Neural-network predictions for real and hypothetical materials (not calculations)

At the ML-r2SCAN+rVV10 with HSE06 band edges level, InSe monolayer on a TaN(110) electrode (remark: this method failed a lab check) shows a Schottky barrier to the conduction band of 0.99 eV. According to ML-r2SCAN+rVV10 with HSE06 band edges, ZrS3 monolayer on an AuIn2(111) electrode (remark: this method failed a lab check) has a Schottky barrier to the conduction band of 0.10 eV. At the ML-r2SCAN+rVV10 with HSE06 band edges level, GaSe monolayer on a Ru(0001) electrode (remark: this method failed a lab check) shows a Schottky barrier to the conduction band of 0.90 eV. According to ML-r2SCAN+rVV10 with HSE06 band edges, monolayer MoSe2 on Mo(110) (remark: this method failed a lab check) has a Schottky barrier to the conduction band of 0.76 eV. At the ML-r2SCAN+rVV10 with HSE06 band edges level, MoSe2 monolayer on a Cu(110) electrode (remark: this method failed a lab check) shows a Schottky barrier to the conduction band of 0.59 eV. At the ML-r2SCAN+rVV10 with HSE06 band edges level, PdS2 monolayer on a Re(0001) electrode (remark: this method failed a lab check) shows a Schottky barrier to the conduction band of 0.92 eV. At the ML-r2SCAN+rVV10 with HSE06 band edges level, SnS monolayer on a Fe(100) electrode (remark: this method failed a lab check) shows a Schottky barrier to the conduction band of 0.76 eV. According to ML-r2SCAN+rVV10 with HSE06 band edges, arsenene monolayer on a Pt3Sn(111) electrode (remark: this method failed a lab check) has a Schottky barrier to the conduction band of 0.74 eV. According to ML-r2SCAN+rVV10 with HSE06 band edges, TiS3 monolayer on a Cd(10-10) electrode (remark: this method failed a lab check) has a Schottky barrier to the conduction band of 0.17 eV. At the ML-r2SCAN+rVV10 with HSE06 band edges level, Bi2Te3 monolayer on an As(01-12) electrode (remark: this method failed a lab check) shows a Schottky barrier to the conduction band of -0.53 eV. At the ML-r2SCAN+rVV10 with HSE06 band edges level, InSe monolayer on a Ni(100) electrode (remark: this method failed a lab check) shows a Schottky barrier to the conduction band of 0.58 eV. At the ML-r2SCAN+rVV10 with HSE06 band edges level, monolayer PtS2 on 1T-TaS2 (remark: this method failed a lab check) shows a Schottky barrier to the conduction band of 0.96 eV. According to ML-r2SCAN+rVV10 with HSE06 band edges, phosphorene monolayer on a Fe(110) electrode (remark: this method failed a lab check) has a Schottky barrier to the conduction band of 0.60 eV. According to ML-r2SCAN+rVV10 with HSE06 band edges, monolayer Sb2Te3 on Ru(10-11) (remark: this method failed a lab check) has a Schottky barrier to the conduction band of -0.17 eV. According to ML-r2SCAN+rVV10 with HSE06 band edges, GeS monolayer on a Bi(0001) electrode (remark: this method failed a lab check) has a Schottky barrier to the conduction band of 1.06 eV. At the ML-r2SCAN+rVV10 with HSE06 band edges level, MoS2 monolayer on an In(101) electrode (remark: this method failed a lab check) shows a Schottky barrier to the conduction band of 0.24 eV. At the ML-r2SCAN+rVV10 with HSE06 band edges level, WSSe monolayer (S side down) on a NiAl(110) electrode (remark: this method failed a lab check) shows a Schottky barrier to the conduction band of 0.56 eV. According to ML-r2SCAN+rVV10 with HSE06 band edges, MoSSe monolayer (S side down) on an Ir(110) electrode (remark: this method failed a lab check) has a Schottky barrier to the conduction band of 0.74 eV. According to ML-r2SCAN+rVV10 with HSE06 band edges, ZrS3 monolayer on a NbS2 electrode (remark: this method failed a lab check) has a Schottky barrier to the conduction band of 1.46 eV. At the ML-r2SCAN+rVV10 with HSE06 band edges level, SnO monolayer on a Ti2CCl2 electrode (remark: this method failed a lab check) shows a Schottky barrier to the conduction band of 2.63 eV. At the ML-r2SCAN+rVV10 with HSE06 band edges level, HfSe2 monolayer on an Ir(111) electrode (remark: this method failed a lab check) shows a Schottky barrier to the conduction band of 0.43 eV. At the ML-r2SCAN+rVV10 with HSE06 band edges level, MoSSe monolayer (S side down) on a RuAl(110) electrode (remark: this method failed a lab check) shows a Schottky barrier to the conduction band of 0.67 eV. According to ML-r2SCAN+rVV10 with HSE06 band edges, Bi2Te3 monolayer on a HfN(100) electrode (remark: this method failed a lab check) has a Schottky barrier to the conduction band of -0.89 eV. At the ML-r2SCAN+rVV10 with HSE06 band edges level, MoSi2N4 monolayer on a RhTe2 electrode (remark: this method failed a lab check) shows a Schottky barrier to the conduction band of 1.43 eV. According to ML-r2SCAN+rVV10 with HSE06 band edges, SnSe2 monolayer on a Td-WTe2 electrode (remark: this method failed a lab check) has a Schottky barrier to the conduction band of 0.21 eV. According to ML-r2SCAN+rVV10 with HSE06 band edges, α-In2Se3 monolayer (octahedral In down) on a Sb(0001) electrode (remark: this method failed a lab check) has a Schottky barrier to the conduction band of -0.39 eV. At the ML-r2SCAN+rVV10 with HSE06 band edges level, monolayer MoSSe (S side down) on Sn(101) (remark: this method failed a lab check) shows a Schottky barrier to the conduction band of 0.38 eV. According to ML-r2SCAN+rVV10 with HSE06 band edges, monolayer WSSe (S side down) on HfSiS (remark: this method failed a lab check) has a Schottky barrier to the conduction band of 0.79 eV. At the ML-r2SCAN+rVV10 with HSE06 band edges level, Sb2Te3 monolayer on a Td-WTe2 electrode (remark: this method failed a lab check) shows a Schottky barrier to the conduction band of 0.29 eV. According to ML-r2SCAN+rVV10 with HSE06 band edges, monolayer Sb2Te3 on As(0001) (remark: this method failed a lab check) has a Schottky barrier to the conduction band of -0.11 eV. According to ML-r2SCAN+rVV10 with HSE06 band edges, SnSe monolayer on a Pt(100) electrode (remark: this method failed a lab check) has a Schottky barrier to the conduction band of 0.67 eV. According to ML-r2SCAN+rVV10 with HSE06 band edges, SnS2 monolayer on a Pb(100) electrode (remark: this method failed a lab check) has a Schottky barrier to the conduction band of 0.18 eV.